- ML MoSi2N4/Zn(0001): ML-r2SCAN+rVV10 with HSE06 band edges (remark: this method failed a lab check) Schottky barrier to the conduction band 0.3 eV